Estimates for ideal, clean interfaces

{"formula": "cubic Cu (110)/orthorhombic CuSe2 (010)", "xc": "surrogate r2SCAN+rVV10", "ideal work of separation [J m⁻²]": 2.14}
{"formula": "Pt3Sn (111)/rock salt-type NbN (110) stack", "xc": "surrogate r2SCAN+rVV10", "remark": "this method has passed no lab check, and failed one on pairs that react", "ideal work of separation [J m⁻²]": 3.27}